Estimates, from a fitted model

# ML-estimated energy gap [eV]; ML-estimated volume per atom [Å³]; ML-estimated Debye temperature θ_D [K]
Li1.26Ag0.74Se: 1.9 19.22 246
GaSb0.72P0.28: 1.0 25.9 304
B6Sb: 2.9 10.14 836
Ge0.08Pb0.92Se: 0.23 28.4 169
Cu0.95Co0.05Rh2O4: 1.0 10.75 337
NaCaN: 1.8 16.92 469
Sc(AgSe)3: 0.9 21.8 186
Tl6SeI3.94Br0.06: 1.9 37.2 96.5
Si0.44Ge0.56: 1.0 21.4 452
CsGd2AsS7: 2.5 26.1 219
Rb2VAgS1.2O2.8: 2.3 21.6 209
HfTlSe2: 0.8 25.4 157
Ca0.8Sr0.2Zn2N2: 1.9 12.80 515
Zn0.85Cu0.15O: 2.8 11.74 399
Os0.3Ru0.7AsS: 1.1 16.09 452
NdFe3(BiO3)4: 2.2 13.43 317
Sr0.6Ba0.4BrI: 5.2 36.2 153
Rb2PtGe2: 0.79 30.6 175
Tl2SnAs1.9In0.1S6: 1.7 25.4 180
Cu2SnPbSe4: 1.0 25.0 189
orthorhombic SrAu2(SO4)4 [#70]: 2.5 15.05 248
ZnO0.28S0.72: 3.0 17.46 352
BaLa2MgO6: 4.4 14.56 396
Rb4Si(PSe3)4: 2.2 30.1 144
Na3ScO3: 4.4 13.92 513
Cs4CuAs2Cl12: 1.7 30.1 149
Cs2Cd3I8: 3.3 43.5 98.1
cubic Zn2Sb2O7 [#227]: 3.6 11.14 518
NdIO: 4.5 25.3 203
BaZrS0.39Se2.61: 1.3 27.4 229
orthorhombic Na0.03Li0.97CaAs [#62]: 1.8 20.9 380
Tm0.52Y0.48VO4: 3.6 13.14 441